{"compound": "C16H13FO2S", "space_group": "P-1, no. 2", "method": "ML-r2SCAN+rVV10", "hole mass (along c) [m_e]": 5}
{"compound": "silver aluminum gallium oxide (Ag2AlGaO4)", "space_group": "C2/m, no. 12", "method": "ML-DFT (r2SCAN)", "hole mass (along c) [m_e]": 2.0}
{"compound": "MnSe2O5", "space_group": "P42/nbc, no. 133", "method": "ML-r2SCAN+U", "hole mass (along c) [m_e]": 10}
{"compound": "potassium cuprate(III)", "space_group": "C2/m, no. 12", "method": "ML-r2SCAN+U", "hole mass (along c) [m_e]": 2.9}
{"compound": "magnesium gallium zirconium nitride (MgGa2ZrN4)", "space_group": "I-42m, no. 121", "method": "ML-DFT (r2SCAN)", "hole mass (along c) [m_e]": 1.7}
{"compound": "Zn4SbPN6", "space_group": "P2/m", "method": "ML-DFT (r2SCAN)", "hole mass (along c) [m_e]": 1.6}
{"compound": "GaAsTe", "space_group": "Pca21, no. 29", "method": "ML-DFT (r2SCAN)", "hole mass (along c) [m_e]": 0.5}
{"compound": "Zr3MoN6", "space_group": "P21", "method": "ML-DFT (r2SCAN)", "hole mass (along c) [m_e]": 1.7}
{"compound": "SrHgRuO5", "space_group": "P63/m", "method": "ML-DFT (r2SCAN)", "hole mass (along c) [m_e]": 11}
{"compound": "Tl2SnBrF5", "space_group": "I4mm, no. 107", "method": "ML-r2SCAN+rVV10", "hole mass (along c) [m_e]": 2.7}
{"compound": "InGaSiF6", "space_group": "P3m1, no. 156", "method": "ML-DFT (r2SCAN)", "hole mass (along c) [m_e]": 5}
{"compound": "FrRb4GeH7", "space_group": "R3m", "method": "ML-r2SCAN+rVV10", "hole mass (along c) [m_e]": 1.4}
{"compound": "silver cadmium tin telluride (Ag2CdSnTe4)", "space_group": "I-42m, no. 121", "method": "ML-r2SCAN+rVV10", "hole mass (along c) [m_e]": 0.5}
{"compound": "rubidium neptunium sulfide (Rb2NpS4)", "space_group": "I4/mmm, no. 139", "method": "ML-r2SCAN+rVV10", "hole mass (along c) [m_e]": 3}
{"compound": "CsZn4AsP2", "space_group": "R-3m, no. 166", "method": "ML-DFT (r2SCAN)", "hole mass (along c) [m_e]": 5}
{"compound": "KRbPa2P4Se16", "space_group": "P-3m1, no. 164", "method": "ML-DFT (r2SCAN)", "hole mass (along c) [m_e]": 3}
{"compound": "RbCaBiRhF12", "space_group": "P-1", "method": "ML-DFT (r2SCAN)", "hole mass (along c) [m_e]": 24}
{"compound": "Mg3Zn2Cd2HgS8", "space_group": "C2/c, no. 15", "method": "ML-r2SCAN+rVV10", "hole mass (along c) [m_e]": 1.9}
{"compound": "Na5AsS4Br2", "space_group": "P4/nmm", "method": "ML-r2SCAN+rVV10", "hole mass (along c) [m_e]": 5}
{"compound": "potassium lithium mercury bromide (KLiHg2Br6)", "space_group": "R-3, no. 148", "method": "ML-r2SCAN+rVV10", "hole mass (along c) [m_e]": 8}
{"compound": "cesium sodium aluminum antimonide (Cs2NaAlSb2)", "space_group": "Ibam, no. 72", "method": "ML-r2SCAN+rVV10", "hole mass (along c) [m_e]": 0.8}
{"compound": "SrPb2GeS6", "space_group": "R3, no. 146", "method": "ML-r2SCAN+rVV10", "hole mass (along c) [m_e]": 1.6}
{"compound": "InAs3O6", "space_group": "Cmc21", "method": "ML-DFT (r2SCAN)", "hole mass (along c) [m_e]": 2.7}
{"compound": "mercury(II) cyanamide", "space_group": "R-3m, no. 166", "method": "ML-DFT (r2SCAN)", "hole mass (along c) [m_e]": 0.9}
{"compound": "Rb4CdV5O15F", "space_group": "P4", "method": "ML-DFT (r2SCAN)", "hole mass (along c) [m_e]": 9}
{"compound": "Ba2VP4IO16", "space_group": "P21, no. 4", "method": "ML-r2SCAN+U", "hole mass (along c) [m_e]": 14}
{"compound": "strontium lanthanum zinc oxide (SrLa2ZnO5)", "space_group": "I4/mcm, no. 140", "method": "ML-DFT (r2SCAN)", "hole mass (along c) [m_e]": 1.5}
{"compound": "RbSeC2", "space_group": "P4/mmm, no. 123", "method": "ML-DFT (r2SCAN)", "hole mass (along c) [m_e]": 1.2}
{"compound": "PaFe3(PO4)3", "space_group": "I222, no. 23", "method": "ML-r2SCAN+U", "hole mass (along c) [m_e]": 28}
{"compound": "sodium barium scandium chloride (NaBaScCl6)", "space_group": "P-31c, no. 163", "method": "ML-r2SCAN+rVV10", "hole mass (along c) [m_e]": 5}
{"compound": "C4H14GaCl", "space_group": "Pnma, no. 62", "method": "ML-r2SCAN+rVV10", "hole mass (along c) [m_e]": 8}
{"compound": "lead platinum oxide (Pb3PtO4)", "space_group": "P4122, no. 91", "method": "ML-DFT (r2SCAN)", "hole mass (along c) [m_e]": 1.8}